Crystal & Space group & Case & Theory & Remark & Result \\
\hline
CoGa3B2 & P6/mmm & - & ML-r2SCAN, quasi-harmonic to first order & - & mean linear thermal expansion at 300 K by r2SCAN 12.8 10⁻⁶/K \\
Zr2MoPt & P4/mmm & - & ML-r²SCAN & - & formation energy -0.59 eV/atom \\
Al$_{2}$Ba$_{3}$F$_{12}$ & Pnnm & Cl substituting for F & ML-r2SCAN with HSE06 band edges & further charges may be stable & transition level above valence band (+1/0) 1.82 eV \\
SnSr$_{2}$K$_{4}$Sb$_{4}$ & Cmc2$_{1}$ & (130) facet & ML-r2SCAN+rVV10 & - & surface energy 0.43 J/m2 \\
AlTi$_{4}$B$_{5}$ & Cmcm & (130) facet & ML-r²SCAN & - & work function 4.31 eV \\
largely disordered Ca3Ni on amorphous HfSiO4 & - & - & ML-r²SCAN & a learned potential made the glass; this method failed a lab check & effective work function 3.62 eV \\
Cr$_{5}$Ge$_{3}$ & I4/mcm & (411) facet & ML-r²SCAN & - & work function 4.38 eV \\
Zr$_{8}$C$_{2}$O & C2/m & - & ML-HSE06 & - & predicted band gap 0.00 eV \\
SnPt$_{6}$Fe & P4/mmm & (100) facet & ML-r²SCAN & - & work function 4.89 eV \\
TaAuTl$_{2}$S$_{4}$ & Fddd & Ga substituting for Au & ML-r2SCAN with HSE06 band edges & further charges may be stable & transition level above valence band (0/-1) 2.01 eV \\
Ni$_{2}$Hg$_{3}$Li & Fmmm & - & ML-r²SCAN & - & formation energy 0.02 eV/atom \\
Pd$_{6}$MnSc & P4/mmm & - & ML-r²SCAN & - & plasma frequency 4.20 eV \\
V$_{4}$Sr$_{4}$O$_{11}$ & C2 & migration of the O vacancy, ion charge: -2, path: the easiest & ML-r2SCAN on a learned potential's paths & - & migration barrier 0.61 eV \\
Li2PdO3 & C2/m & (510) surface, from the bulk band edges & ML-HSE06 & - & ionization energy 6.92 eV \\
NiCo$_{7}$ & P31m & - & ML-r²SCAN & - & shear modulus 93 GPa \\
MgLi$_{4}$N$_{3}$H$_{3}$ & Imm2 & - & ML-r²SCAN & - & hole mass 1.77 m_e \\
amorphous Sr60Cu40 oxide & - & - & ML-r2SCAN+rVV10 & a learned potential made the glass & formation energy -2.28 eV/atom \\
PbHfO$_{3}$/SrZr$_{x}$Sn$_{1-x}$O$_{3}$ (x = 0.5) grown on La$_{0.5}$Y$_{0.5}$ScO$_{3}$(001) & - & - & an ML model of a dielectric-dependent hybrid with spin–orbit coupling & this method failed a lab check & hole barrier from the first layer into the second 1.47 eV \\
NbAl$_{2}$O$_{5}$ & P-1 & - & ML-r²SCAN & without LO-TO splitting & highest zone-center phonon frequency 814 cm-1 \\
NaCu3Ti2O6 & C2/m & - & ML-r2SCAN+U & - & electronic permittivity 6.08 \\
Co$_{4}$Mn$_{3}$As & I4/mmm & - & ML-r²SCAN & - & plasma frequency 2.92 eV \\
ZrPtBa$_{2}$O$_{6}$ & P1 & - & ML-r²SCAN & - & formation energy -2.65 eV/atom \\
Rh(111) on WO3(001) (monoclinic tungsten trioxide structure) & - & - & ML-r2SCAN+rVV10 with HSE06 band edges & - & electron barrier 0.29 eV \\
Ag$_{3}$Ga$_{5}$ & I4/mcm & (001) facet & ML-r²SCAN & - & work function 4.29 eV \\